Within ML-r2SCAN+U, orthorhombic LiHfCrO4 (Imma) (remark: without LO-TO splitting) is found to have a highest Γ-point phonon frequency of 700 cm-1.

SrCuIn5 (P4bm) was studied in ML-r2SCAN (remark: without LO-TO splitting), where its highest Γ-point phonon frequency equals 179 cm-1.

Within ML-r2SCAN, tetragonal Na6CaV2In2P4O22 (I-4) (remark: without LO-TO splitting) is found to have a highest Γ-point phonon frequency of 1098 cm-1.

Within ML-r2SCAN, triclinic Dy2Te2O9 (P1) (remark: without LO-TO splitting) is found to have a highest Γ-point phonon frequency of 814 cm-1.

Within ML-r2SCAN, orthorhombic Ba2La3Y10Be2B3 (Fmm2) (remark: without LO-TO splitting) is found to have a highest Γ-point phonon frequency of 478 cm-1.

hexagonal Ba5Er2Al2ZrO13 (P6_3/mmc) was studied in ML-r2SCAN (remark: without LO-TO splitting), where its highest Γ-point phonon frequency equals 895 cm-1.

Within ML-r2SCAN+rVV10, hexagonal CaPtTe (P6_3/mmc) (remark: without LO-TO splitting) is found to have a highest Γ-point phonon frequency of 207 cm-1.

BeO (P63/mmc) was studied in ML-HSE06 (remark: without LO-TO splitting), where its highest Γ-point phonon frequency equals 919 cm-1.

orthorhombic Lu2GeO5 (Pnma) was studied in ML-r2SCAN (remark: without LO-TO splitting), where its highest Γ-point phonon frequency equals 822 cm-1.

Within ML-PBEsol+U, rhombohedral tricalcium uranate (Ca3UO6) (R-3) (remark: without LO-TO splitting) is found to have a highest Γ-point phonon frequency of 718 cm-1.

Within ML-HSE06, Sr2La2Se5 (Cmcm) (remark: without LO-TO splitting) is found to have a highest Γ-point phonon frequency of 192 cm-1.

tetragonal Mg3BiN3 (P4/mmm) was studied in ML-r2SCAN (remark: without LO-TO splitting), where its highest Γ-point phonon frequency equals 686 cm-1.

monoclinic MnSc2MoO6 (P2_1/c) was studied in ML-r2SCAN+U (remark: without LO-TO splitting), where its highest Γ-point phonon frequency equals 692 cm-1.

Within ML-r2SCAN, SiNCl (Pca21) (remark: without LO-TO splitting) is found to have a highest Γ-point phonon frequency of 1040 cm-1.

tetragonal Rb3NaGaCo3O8 (I4/mmm) was studied in ML-r2SCAN+U (remark: without LO-TO splitting), where its highest Γ-point phonon frequency equals 775 cm-1.

monoclinic Al4TiO8 (C2/m) was studied in ML-r2SCAN (remark: without LO-TO splitting), where its highest Γ-point phonon frequency equals 886 cm-1.

monoclinic Ba2DySbO6 (P2_1/c) was studied in ML-r2SCAN (remark: without LO-TO splitting), where its highest Γ-point phonon frequency equals 762 cm-1.

orthorhombic ZnBeO2 (Pna2_1) was studied in ML-r2SCAN (remark: without LO-TO splitting), where its highest Γ-point phonon frequency equals 796 cm-1.

cubic TlPtF3 (Pm-3m) was studied in ML-r2SCAN+U (remark: without LO-TO splitting), where its highest Γ-point phonon frequency equals 447 cm-1.

Within ML-r2SCAN+U, orthorhombic Mg2TiO2(BO3) (Pbam) (remark: without LO-TO splitting) is found to have a highest Γ-point phonon frequency of 1345 cm-1.

orthorhombic PdNi2 (Imma) was studied in ML-r2SCAN (remark: without LO-TO splitting), where its highest Γ-point phonon frequency equals 262 cm-1.

monoclinic Fe(BBr4)2 (C2/m) was studied in ML-r2SCAN+U+rVV10 (remark: without LO-TO splitting), where its highest Γ-point phonon frequency equals 720 cm-1.

monoclinic SrMg5Ta2O2N6 (Pm) was studied in ML-r2SCAN (remark: without LO-TO splitting), where its highest Γ-point phonon frequency equals 815 cm-1.

tetragonal MgNi2Bi (P4/mmm) was studied in ML-r2SCAN+rVV10 (remark: without LO-TO splitting), where its highest Γ-point phonon frequency equals 260 cm-1.

rhombohedral Ge2TeS2 (R-3m) was studied in ML-HSE06+D3 (remark: without LO-TO splitting), where its highest Γ-point phonon frequency equals 325 cm-1.

rhombohedral indium(II) oxide (InO) (R3m) was studied in ML-r2SCAN+rVV10 (remark: without LO-TO splitting), where its highest Γ-point phonon frequency equals 490 cm-1.

Within ML-r2SCAN, CsLi2NdTe3As4 (P-6m2) (remark: without LO-TO splitting) is found to have a highest Γ-point phonon frequency of 348 cm-1.

Within ML-r2SCAN+U, trigonal RbBaSr2V2F12 (P-31c) (remark: without LO-TO splitting) is found to have a highest Γ-point phonon frequency of 508 cm-1.

cubic TaTi (P2_13) was studied in ML-r2SCAN (remark: without LO-TO splitting), where its highest Γ-point phonon frequency equals 260 cm-1.

orthorhombic Na2Sr2CaSnO6 (Fddd) was studied in ML-r2SCAN (remark: without LO-TO splitting), where its highest Γ-point phonon frequency equals 549 cm-1.

cubic cesium calcium tribromide (CsCaBr3) (Pm-3m) was studied in ML-r2SCAN+rVV10 (remark: without LO-TO splitting), where its highest Γ-point phonon frequency equals 214 cm-1.

rhombohedral Lu3Zn3Cu2AgSe9 (R3m) was studied in ML-r2SCAN (remark: without LO-TO splitting), where its highest Γ-point phonon frequency equals 240 cm-1.